- amorphous Nb52La33Si15 oxide: ML-r2SCAN+rVV10 (remark: a learned potential made the glass) Young's modulus 73 GPa
- non-crystalline S0.5Ge0.24Si0.23Sb0.03: ML-r2SCAN+rVV10 (remark: a learned potential made the glass) Young's modulus 23.1 GPa
- non-crystalline S0.88Se0.07Ge0.05: ML-r2SCAN+rVV10 (remark: a learned potential made the glass) Young's modulus 10.6 GPa
- non-crystalline Si0.58B0.22Al0.16Na0.04O1.75: ML-r2SCAN+rVV10 (remark: a learned potential made the glass) Young's modulus 57 GPa
- amorphous In20P9Te46S25: ML-r2SCAN+rVV10 (remark: a learned potential made the glass) Young's modulus 24.1 GPa
- non-crystalline silicon boron oxynitride (Si0.75B0.25O0.88N0.664): ML-r2SCAN+rVV10 (remark: a learned potential made the glass) Young's modulus 121 GPa
- amorphous Si69Zn22B9 oxide: ML-r2SCAN+rVV10 (remark: a learned potential made the glass) Young's modulus 57 GPa
- non-crystalline As0.36Se0.3Sb0.18Te0.16: ML-r2SCAN+rVV10 (remark: a learned potential made the glass) Young's modulus 19.6 GPa
- amorphous Ta47Ti27Bi21Ba5 oxide: ML-r2SCAN+rVV10 (remark: a learned potential made the glass) Young's modulus 83 GPa
- amorphous Cu56Si44: ML-r2SCAN meta-GGA (remark: a learned potential made the glass; the modulus is about 15% above a fully relaxed glass's) Young's modulus 101 GPa
- non-crystalline silicon strontium oxynitride (Si0.53Sr0.47O0.642N0.592): ML-r2SCAN+rVV10 (remark: a learned potential made the glass) Young's modulus 88 GPa
- amorphous Sn44Ga24Se32: ML-r2SCAN+rVV10 (remark: a learned potential made the glass) Young's modulus 44.2 GPa
- amorphous Si77N9La7Al7 oxide: ML-r2SCAN+rVV10 (remark: a learned potential made the glass) Young's modulus 69 GPa
- non-crystalline silicon calcium oxynitride (Si0.74Ca0.26O0.944N0.531): ML-r2SCAN+rVV10 (remark: a learned potential made the glass) Young's modulus 108 GPa
- amorphous Hf65Cr25La10 oxide: ML-r2SCAN+rVV10 (remark: a learned potential made the glass) Young's modulus 114 GPa
- non-crystalline Sb0.55Se0.31S0.14: ML-r2SCAN+rVV10 (remark: a learned potential made the glass) Young's modulus 23.3 GPa